These calculated values have been blurred a little, so none is exact

approximate r²SCAN gives vacancy-mediated Ti diffusion on the Al sublattice in AlAs (aluminum arsenide) (2- charge state) a migration energy (Em) for three-dimensional transport of 1.46 eV. approximate HSE gives S on O's site next to Sn on Si's site in α-quartz SiO2 [P3221] (remark: the host may rearrange around S_O–Sn_Si(-1)) a binding energy Eb (n-type limit, EF = Ec, positive = bound) of 1.05 eV. approximate HSE gives the S–Ga complex (S_Si–Ga_Si) in Si (silicon) a binding energy Eb (Ga_Si^-1 + S_Si^+2 → (Ga_Si-S_Si)^+1, positive = bound) of 1.39 eV. approximate HSE predicts that Ti on Hf's site next to interstitial F in monoclinic HfO2 [P21/c] (remark: Ti_Hf–F_i can rearrange into a lower defect) has a trap level Et − Ev (−1/−2) of 4.35 eV. approximate HSE gives the Ge–F complex (Ge_Al–F_O) in α-alumina [R-3c] a binding energy Eb (EF = Ev + Eg/2, positive = bound) of -0.39 eV. approximate HSE predicts that the H–vacancy complex (H_i–V_Zr) in HfZrO4 (HZO) [Pc] (an ordered alloy) (remark: the host may rearrange around v_Zr–H_i(+2); a lower state of v_Zr–H_i(+2) may be missing; v_Zr(0) can rearrange into a lower defect; the host may rearrange around v_Zr(0); v_Zr can rearrange into a lower defect) has a binding energy Eb (Fermi level at the host's own trapped hole's level, positive = bound) of 1.58 eV. approximate HSE gives the Ge–Ga complex (Ge_Zr–Ga_Zr) in monoclinic zirconia [P2_1/c] (remark: the host may rearrange around Ga_Zr–Ge_Zr(+1)) a trap level Et − Ev (+1/0) of 0.68 eV. approximate HSE gives the P–F complex (P_Si–F_C) in 4H-silicon carbide a trap level Et − Ev (+2/+1) of 2.36 eV. approximate HSE predicts that the Ga–Ga complex (Ga_Al–Ga_Al) in AlN (aluminum nitride) has a binding energy Eb (Ga_Al^0 + Ga_Al^0 → (Ga_Al-Ga_Al)^0, positive = bound) of 0.15 eV. approximate HSE gives N on O's site next to Sc on Mg's site in MgO [Fm-3m] a trap depth Ec − Et (+2/+1) of 5.99 eV. approximate HSE predicts that the Sn–In complex (Sn_Ga–In_Ga) in monoclinic gallium oxide has a binding energy Eb (In_Ga^0 + Sn_Ga^+1 → (In_Ga-Sn_Ga)^+1, positive = bound) of 0.11 eV. approximate HSE predicts that the vacancy–Nb complex (V_S–Nb_W) in 2H-tungsten disulfide [P6_3/mmc] has a binding energy Eb (neutral pair from neutral constituents, positive = bound) of 0.29 eV.